At the ML-DFT (r2SCAN) level, the Ti(Tl) alloy at 650 K shows a grain-boundary segregation free energy ΔG_seg of -0.3 eV. According to ML-DFT (r2SCAN), the Rh(Ni) alloy at 650 K has a grain-boundary segregation free energy ΔG_seg of -0.2 eV. According to ML-DFT (r2SCAN), the Au(Ba) alloy at 700 K has a grain-boundary segregation free energy ΔG_seg of -1.6 eV. According to ML-DFT (r2SCAN), the Al(Rh) alloy at 800 K has a grain-boundary segregation free energy ΔG_seg of -0.5 eV. At the ML-DFT (r2SCAN) level, the Co(In) alloy at 750 K shows a grain-boundary segregation free energy ΔG_seg of -0.7 eV. At the ML-DFT (r2SCAN) level, the Pt(F) alloy at 750 K shows a grain-boundary segregation free energy ΔG_seg of -0.6 eV. According to ML-DFT (r2SCAN), the Cu(Ba) alloy at 750 K has a grain-boundary segregation free energy ΔG_seg of -2.3 eV. At the ML-DFT (r2SCAN) level, the Pt(Bi) alloy at 550 K shows a grain-boundary segregation free energy ΔG_seg of -0.7 eV.